A fitted model's guesses for real and hypothetical materials (not first-principles results)

Crystal; Symmetry; Functional; Speed of sound (transverse waves) [km s⁻¹]
Ba4SnP; P4/mmm; ML-r2SCAN; 1.58